Estimates for ideal, clean interfaces

## Fm-3m CaO(100) on Fm-3m Cs2PbCl6(100)
ML-estimated r2SCAN+rVV10 results
interfacial work of separation: 0.2 J m-2

## rhombohedral NaRhO₂ (0001) grown on rhombohedral NiCl₂ (0001)
ML-estimated r2SCAN+rVV10 results
interfacial work of separation: 0.57 J m-2

## Cmcm ZrSi2(001) on Cmcm HfSi2(010)
ML-estimated r2SCAN+rVV10 results
interfacial work of separation: 2.97 J m-2

## Y₂Si₂O₇ (111) with a Sr (001) overlayer
ML-estimated r2SCAN+rVV10 results
remark: this method failed a lab check: a work of adhesion's change between two substrates
interfacial work of separation: 0.88 J m-2